Formula & Space group & System & Method & Remark & Result \\
\hline
amorphous Zr60Ti24Al16 oxide & - & - & ML-r2SCAN+rVV10 & a learned potential made the glass & formation energy -3.51 eV/atom \\
Ti11InMo7N18 & Fmm2 & (001) surface & ML-r²SCAN & - & work function 3.78 eV \\
a-Sc$_{0.46}$La$_{0.43}$Ba$_{0.11}$O$_{x}$N$_{y}$ (N/(N+O) = 0.38) & - & - & ML-r2SCAN+rVV10 & a learned potential made the glass & formation energy -2.80 eV/atom \\
a-Al$_{2}$O$_{3}$-Y$_{2}$O$_{3}$-SiO$_{2}$ (32.7 mol% Y$_{2}$O$_{3}$ and 23 mol% SiO$_{2}$, balance Al$_{2}$O$_{3}$) & - & - & ML-r2SCAN with HSE06's shift & a learned potential made the glass; this method failed a lab check & predicted Tauc gap 5.93 eV \\
GdSeI & R-3m & - & ML-r2SCAN+rVV10 & - & bulk modulus 21.1 GPa \\
crystalline Ti$_{3}$ZrN$_{4}$/amorphous SiO$_{2}$ interface & - & - & ML-r²SCAN & a learned potential made the glass; this method failed a lab check & effective work function 3.35 eV \\
a-SiO$_{2}$/a-HfO$_{2}$ (oxide layer: 50% In + 50% V) & - & - & ML-r²SCAN & a learned potential made the glass; this method failed a lab check; the HfO2 is largely crystalline & threshold shift -0.144 V \\
Fm-3m CaO(100) on Pm-3m BaSnO3(110) & - & - & ML-r2SCAN+rVV10 & this method failed a lab check & work of separation 0.68 J/m² \\
(111) FrGaTe surface & Fm-3 & - & ML-r2SCAN+rVV10 & - & ionization potential 3.15 eV \\
Li$_{3}$O$_{4}$Sb & I-43m & - & ML-r²SCAN & - & mean linear thermal expansion at 300 K 19.8 ppm/K \\
(0001) CaCl$_{6}$RbSc surface & P-31c & - & ML-r²SCAN & - & surface energy 0.12 J/m² \\
(11-20) AgCu$_{6}$In surface & P-6m2 & - & ML-r²SCAN & - & adsorption energy of F by r2SCAN -0.70 eV \\
Ba$_{3}$Ga$_{2}$LuO$_{8}$ & C2/m & - & ML-r²SCAN & - & mean electron mass 3.6 electron masses \\
GaAs$_{1-x}$Sb$_{x}$ (x = 0.9375)/In$_{0.5}$Al$_{0.5}$As$_{0.875}$Sb$_{0.125}$ heterojunction on InAs(001) & - & - & ML-HSE06 + spin-orbit coupling & this method failed a lab check & electron barrier from the first layer into the second -0.23 eV \\
Ag$_{2}$Se$_{8}$Sn$_{3}$ & C2/m & - & ML-HSE & - & predicted band gap 0.00 eV \\
(010) C$_{10}$H$_{13}$ClN$_{6}$O$_{3}$ surface & P-1 & from the bulk band edges & ML-r²SCAN & - & ionization potential 5.73 eV \\
B$_{18}$CsF$_{2}$Li$_{7}$Mn$_{8}$ & P3m1 & - & ML-r²SCAN & - & energy of formation -0.60 eV per atom \\
a-Sb$_{0.5}$Te$_{0.25}$Se$_{0.25}$ & - & - & ML-r²SCAN & a learned potential made the glass & static dielectric constant 41.1 \\
MnS$_{2}$ & P-6m2 & - & ML-r2SCAN+rVV10 & without LO-TO splitting & top optical phonon 414 cm⁻¹ \\
SrCa2WN4 & Pbca & neutral W vacancy, W-rich & ML-r²SCAN & - & defect formation energy 8.39 eV \\
Al$_{2}$AsCaRu$_{2}$ & P4/mmm & - & ML-r²SCAN & - & shear modulus 67 GPa \\
two-layer CoCl$_{2}$ & - & - & ML-r2SCAN+rVV10 & this method failed a lab check & work of separation 0.207 J/m² \\
AlCu$_{3}$K$_{2}$Te$_{4}$ & C222 & Al vacancy & ML-HSE & further charges may be stable & transition level above valence band (0/-1) 0.19 eV \\
BaLi$_{2}$N$_{3}$Ta & P4$_{2}$/nmc & - & ML-r2SCAN+rVV10 & - & bulk modulus 92 GPa \\